Estimated by a model fitted to DFT

m-ZrO2, Cu_Zr-Cu_i pair by ML-predicted HSE06 (remark: shallow levels aren't counted) → transition level above valence band (+1/0) 1.29 eV
α-Al2O3, Be at a site normally held by Al and substitutional Zn on the Al site on neighbouring sites by surrogate HSE06 (remark: shallow levels aren't counted) → transition level for -1/-2 relative to the VBM 1.85 eV